Estimates for ideal, clean interfaces

{"compound": "Fddd InOF(101) on Fd-3m ZnRh2O4(110)", "method": "ML-estimated r²SCAN+rVV10", "work of separation [J/m²]": 2.22}
{"compound": "Sn(110) (I4_1/amd) with a Nb3Pt(100) (Pm-3n) overlayer", "method": "ML-estimated r²SCAN+rVV10", "work of separation [J/m²]": 3.17}
{"compound": "TiSe2(0001) (P-3m1) with a Tl(0001) (P6_3/mmc) overlayer", "method": "ML-estimated r²SCAN+rVV10", "work of separation [J/m²]": 0.68}
{"compound": "Na(110) on Si3N4(10−10) (β-silicon nitride structure)", "method": "ML-estimated r²SCAN+rVV10", "remark": "this method failed its lab check", "work of separation [J/m²]": 1.21}
{"compound": "V(110) on Ti-ended Ti2GaC(0001) (211 MAX structure)", "method": "ML-estimated r²SCAN+rVV10", "remark": "this method has passed no lab check, and failed one on pairs that react", "work of separation [J/m²]": 4.7}
{"compound": "ZrS(001) (P4/nmm) with a LuIr2(110) (Fd-3m) overlayer", "method": "ML-estimated r²SCAN+rVV10", "work of separation [J/m²]": 2.56}
{"compound": "Co2Si(001) (Pnma) with a Pa(110) (I4/mmm) overlayer", "method": "ML-estimated r²SCAN+rVV10", "work of separation [J/m²]": 4.59}
{"compound": "Hf3AlN(010) (Cmcm) with a TaB2(10-12) (P6/mmm) overlayer", "method": "ML-estimated r²SCAN+rVV10", "work of separation [J/m²]": 4.47}
{"compound": "YPtSb(110) (F-43m) with a TbAsO4(100) (I4_1/amd) overlayer", "method": "ML-estimated r²SCAN+rVV10", "work of separation [J/m²]": 1.41}
{"compound": "ErSb(100) (Fm-3m) with a CrO2(100) (P4_2/mnm) overlayer", "method": "ML-estimated r²SCAN+rVV10", "work of separation [J/m²]": 2.23}
{"compound": "HfB12(100) (Fm-3m) with a TaN(10-10) (P-62m) overlayer", "method": "ML-estimated r²SCAN+rVV10", "work of separation [J/m²]": 4.16}
{"compound": "CaZrO3(100) (Pnma) with a SrSnO3(001) (Pnma) overlayer", "method": "ML-estimated r²SCAN+rVV10", "work of separation [J/m²]": 3.1}
{"compound": "NbRu(101) (P4/mmm) with an ErMg(100) (Pm-3m) overlayer", "method": "ML-estimated r²SCAN+rVV10", "work of separation [J/m²]": 3.22}
{"compound": "SnF4(001) (I4/mmm) with a ThRh3(100) (Pm-3m) overlayer", "method": "ML-estimated r²SCAN+rVV10", "remark": "this method failed a lab check: work of separation", "work of separation [J/m²]": 1.29}
{"compound": "LaSeF(0001) (P6_3/mmc) with a Ru7B3(0001) (P6_3mc) overlayer", "method": "ML-estimated r²SCAN+rVV10", "remark": "this method failed a lab check: work of separation", "work of separation [J/m²]": 1.34}
{"compound": "Rb2Se(110) (Fm-3m) with a Nb5Si3(110) (I4/mcm) overlayer", "method": "ML-estimated r²SCAN+rVV10", "remark": "this method failed a lab check: work of separation", "work of separation [J/m²]": 0.98}
{"compound": "Fm-3m ZrN(100) on Fm-3m Co2MnGe(110)", "method": "ML-estimated r²SCAN+rVV10", "work of separation [J/m²]": 2.75}
{"compound": "P-3m1 La2O3(0001) on Fm-3m K2S(111)", "method": "ML-estimated r²SCAN+rVV10", "work of separation [J/m²]": 0.31}
{"compound": "Zr(0001)/NiSi2(110)", "method": "ML-estimated r²SCAN+rVV10", "remark": "this method has passed no lab check, and failed one on pairs that react", "work of separation [J/m²]": 4.01}
{"compound": "CuAu(101)/Sr-terminated SrVO3(001)", "method": "ML-estimated r²SCAN+rVV10", "remark": "this method has passed no lab check, and failed one on pairs that react", "work of separation [J/m²]": 1.16}
{"compound": "V3B4(112) (Immm) with a Na(100) (Im-3m) overlayer", "method": "ML-estimated r²SCAN+rVV10", "work of separation [J/m²]": 1.19}
{"compound": "CaI2(0001) (P-3m1) with a ZnS(110) (F-43m) overlayer", "method": "ML-estimated r²SCAN+rVV10", "work of separation [J/m²]": 0.2}
{"compound": "In6S7(001) (P2_1/m) with a Gd2BiO2(101) (I4/mmm) overlayer", "method": "ML-estimated r²SCAN+rVV10", "remark": "this method failed a lab check: work of separation", "work of separation [J/m²]": 1.02}
{"compound": "Sc3InN(110) (Pm-3m) with a ZrSi2(010) (Cmcm) overlayer", "method": "ML-estimated r²SCAN+rVV10", "work of separation [J/m²]": 2.73}